The following values are all machine-learning estimates of the named functional's results, rather than calculations or measurements. Some random noise has been added.

The segregation energy (final minus initial energy as the dopant leaves the semiconductor interior for the best interface site) for interstitial Au at the interface of Ge(110) with an overlayer of NiSi2 (remark: an idealized interface), according to surrogate r2SCAN, is -1.7 eV.
With the surrogate r2SCAN functional, the interface segregation energy (referenced to the dopant inside the semiconductor, negative if the best interface site attracts it) for one N atom in place of a host Si atom at the interface of NiGe on SiGe(001) (remark: an idealized interface) works out to -1.17 eV.
Modelling the Ta interstitial next to interstitial Au in GaN (remark: all defects neutral) with surrogate HSE06, one finds that the pair binding energy is about 1.8 eV.
The binding energy for monolayer MoS2 with an added Fe atom on top of the layer sitting right next to an added Co atom on top of the layer (remark: all defects neutral), according to surrogate HSE06, is 2.09 eV.
Result for an extra Mn atom between lattice sites at the plane of contact between amorphous Sn0.6Zn0.4O1.6 and Si(001) (remark: an idealized interface; a learned potential made the glass), surrogate r2SCAN level, best-site segregation energy (interface minus semiconductor interior): about -0.8 eV.
For the work of separation after relaxation of Cu(001) on baddeleyite-type ZrO2(-111) with O at 0.36 monolayer coverage between them (remark: not checked against measurements), surrogate r2SCAN yields 0.8 J/m2.
Result for a complex of an extra Zn atom between lattice sites and substitutional B on the Ge site at nearest-neighbour separation in SiGe (F-43m), surrogate HSE06 level, neutral-pair binding energy: 1.2 eV.
Result for baddeleyite-type HfO2(111) coated with Pd(111), with an amount of S equivalent to 0.60 ML at the boundary (remark: not checked against measurements), surrogate r2SCAN level, work of separation (relaxed, with the impurity staying on whichever surface gives the lower energy): about 0.0 J/m2.
Evaluating the defect-pair binding energy (all species neutral, positive for attraction) for 4H-SiC with an extra Na atom between lattice sites sitting right next to a vacancy on the C sublattice with surrogate HSE06 gives about 3.0 eV.
The minimum segregation energy (interface minus semiconductor interior, at the most favourable site) for one Ag atom in an interstitial position placed at the Li-on-Ge(001) interface (remark: an idealized interface), according to surrogate r2SCAN, is about -1.5 eV.
Entry for the C_i defect added to the dopant-decorated vacancy AlV in silicon: surrogate HSE06 trap binding energy (last interstitial only, all species neutral, positive if trapped) = 5.6 eV.
We consider a substitutional C atom at the boundary between Si(110) and a film of Pt (fcc) (remark: an idealized interface), for which the surrogate r2SCAN dopant segregation energy is about -1.0 eV.
Turning to a single Be vacancy as a nearest neighbour of Cr substituting for Be in BeO, the surrogate HSE06 pair binding energy (neutral charge states, negative if unbound) amounts to 7.34 eV.
For Rh(111) deposited over 5.0 atoms/nm² of N on rutile-type TiO2(101) (remark: not checked against measurements), the relaxed work of separation expected from surrogate r2SCAN is 0.70 J/m².
The relaxed interfacial work of separation obtained with surrogate r2SCAN for a film of TiN(001) on TaN(10-10) (tungsten carbide structure) with B at a coverage of 0.40 ML at the interface (remark: not checked against measurements) is 1.5 J/m².
